Machine-learning estimates for real and hypothetical materials:

With ML-r2SCAN, we obtain for a-ZrO2 covered by Au3Fe (remark: a learned potential made the glass; this method failed a lab check) an EWF of 4.64 eV. Calculations on a-HfO2 covered by largely disordered MoSr, with 4.5 interfacial O atoms per nm² with ML-r2SCAN (remark: a learned potential made the glass; this method failed a lab check) yield an EWF of 3.31 eV. With ML-r2SCAN, we obtain for a-SiO2 covered by crystalline Zr3WC4 (remark: a learned potential made the glass; this method failed a lab check) an EWF of 3.82 eV. Calculations on a-Al2O3 covered by RuNb with ML-r2SCAN (remark: a learned potential made the glass; this method failed a lab check) yield an EWF of 4.04 eV.